compound, space group, system, functional, remark, result
Cu3NaSb2, "R-3m, no. 166", -, ML-r2SCAN+rVV10, without LO-TO splitting, top optical phonon 208 cm-1
Zr5PSb3, P63/mcm, (11-22) surface, ML-DFT (r2SCAN), -, work function 3.81 eV
Ca5Ge2As6, "Pbam, no. 55", (120) slab, ML-DFT (r2SCAN), -, surface energy 0.65 J/m2
Ni4Mn3Er2B6, "R-3m, no. 166", -, ML-DFT (r2SCAN), -, bulk modulus 163 GPa
Al2CuNi2Ca, "Cmmm, no. 65", -, ML-DFT (r2SCAN), -, phonon-limited resistivity at 300 K 11.2 μΩ cm
Nb2AsO6, "P4_2/mnm, no. 136", "Nb–As antisite pair, charge: 0", ML-r2SCAN+U, -, energy to exchange two nearby atoms 0.16 eV
C2H5NaN3O4PS, P-1, -, ML-r2SCAN+rVV10, -, bulk modulus 22.9 GPa
amorphous Co69Si31 oxynitride with 6% N, -, -, ML-r2SCAN+rVV10, a learned potential made the glass, formation energy -2.12 eV/atom
Ag2SbTe2Se, "Cmc2_1, no. 36", -, ML-hybrid DFT (HSE06), -, estimated band gap 0.00 eV
Fm-3m YB12(100) on Fm-3m SrSe(100), -, -, ML-r2SCAN+rVV10 with HSE06 band edges, this method failed a lab check, electron barrier 1.05 eV
amorphous Al0.7Mg0.3O1.35 on single-layer MoTe2, -, -, ML-r2SCAN with hybrid band edges, a learned potential made the glass; this method failed a lab check, electron barrier 1.97 eV
Ge9S13Si71Te7 glass, -, -, ML-r2SCAN+rVV10, a learned potential made the glass, formation energy 0.04 eV/atom
P63/mmc Na3Sb(10-10) on P41212 TeO2(101), -, -, ML-r2SCAN+rVV10 with HSE06 band edges, -, valence offset (film less substrate) 2.79 eV
ZrSrGe2O7, "C2, no. 5", -, ML-DFT (r2SCAN), -, bulk modulus 123 GPa
Co(0001) on TiSi-terminated Ti5Si3(10−11), -, -, ML-r2SCAN+rVV10, this method failed a lab check, work of separation 3.80 J/m²
A15 niobium metal, -, isolated Ge solute atom, ML-DFT (r2SCAN), -, heat of solution from its element -1.22 eV
Au2Sn7Cd2S10, "Cmc2_1, no. 36", -, ML-r2SCAN+D4, -, bulk modulus 34.0 GPa
Sc2Se3(001)/Si2CN4(100) heterojunction, -, -, ML-r2SCAN+rVV10 with HSE06 band edges, -, valence offset (film less substrate) 1.53 eV
Ga2Pt2Sr3, "Fmmm, no. 69", -, ML-DFT (r2SCAN), -, shear modulus 20.6 GPa
P63/mcm Zr5Si3(10-10) on I4/mcm Hf2Si(001), -, -, ML-r2SCAN+rVV10, this method failed a lab check, work of separation 4.18 J/m²
As37Se53Ta10 glass, -, -, ML-r2SCAN+D3, a learned potential made the glass, estimated gap without tail states 1.60 eV
C5H15Cl2NAsSb, "P-1, no. 2", -, ML-r2SCAN+rVV10, -, bulk modulus 12.1 GPa
"a-SiO2/(Ti,Sr)Ox/a-HfO2 (Ti:Sr = 50:50 in the interlayer)", -, -, ML-DFT (r2SCAN), a learned potential made the glass; this method failed a lab check; the HfO2 is largely crystalline, threshold shift -0.638 V
BaK2GeH, "P4/mmm, no. 123", -, ML-hybrid DFT (HSE06), -, estimated band gap 0.00 eV